tetragonal RhPt$_{6}$Sn (P4/mmm, no. 123); ML-r2SCAN meta-GGA; cohesive energy with SOC 5.0 eV/atom
hexagonal ordered Ag$_{5}$As$_{1.5}$P$_{1.5}$ (P$\bar{6}$2m, no. 189); ML-r2SCAN meta-GGA; cohesive energy with SOC 2.9 eV/atom
MgSc2In3Rh6 (Fm-3m); ML-r2SCAN meta-GGA; cohesive energy with SOC 4.8 eV/atom
Ba6AgMg (R-3); ML-r2SCAN meta-GGA; cohesive energy with SOC 2.2 eV/atom
Sc6SbBi3S2 (C2/m); ML-r2SCAN meta-GGA; cohesive energy with SOC 4.4 eV/atom
trigonal SrMgTi$_{6}$C$_{2}$N$_{2}$ (P$\bar{3}$m1, no. 164); ML-r2SCAN meta-GGA; cohesive energy with SOC 5.7 eV/atom
rhombohedral Mg$_{2}$ScPd$_{4}$Sb (R$\bar{3}$m, no. 166); ML-r2SCAN meta-GGA; cohesive energy with SOC 4.1 eV/atom
orthorhombic Lu$_{3}$Au$_{2}$ (Pmn2$_{1}$, no. 31); ML-r2SCAN meta-GGA; cohesive energy with SOC 4.8 eV/atom
Cs4ZrO4 (P-1); ML-r2SCAN+rVV10; cohesive energy with SOC 4.5 eV/atom
triclinic Lu$_{5}$Pu$_{5}$Ta$_{2}$Al$_{4}$Ga$_{4}$ (P1, no. 1); ML-r2SCAN meta-GGA; cohesive energy with SOC 4.3 eV/atom
orthorhombic C$_{4}$H$_{4}$IN$_{3}$ (Cmce, no. 64); ML-r2SCAN+rVV10; cohesive energy with SOC 4.6 eV/atom
rhombohedral BaMgAu$_{4}$In$_{2}$ (R$\bar{3}$m, no. 166); ML-r2SCAN meta-GGA; cohesive energy with SOC 3.4 eV/atom
InSnSe3 (P-31m); ML-r2SCAN+rVV10; cohesive energy with SOC 3.2 eV/atom
Sr2Pt3Ti4Sn (P-4m2); ML-r2SCAN meta-GGA; cohesive energy with SOC 4.8 eV/atom
orthorhombic La$_{3}$InSn$_{4}$ (Fmm2, no. 42); ML-r2SCAN meta-GGA; cohesive energy with SOC 4.1 eV/atom
monoclinic Os$_{2}$Rh$_{5}$Pt$_{5}$ (C2/m, no. 12); ML-r2SCAN meta-GGA; cohesive energy with SOC 5.6 eV/atom